Learned estimates of DFT results for possibly hypothetical materials

Calculations on the In0.3125Ga0.6875As0.25Sb0.75/InAlAs (In content 12.5%) interface on a (001) InAs substrate with ML-HSE06 + SOC yield a predicted energy gap of the first layer of 0.299 eV.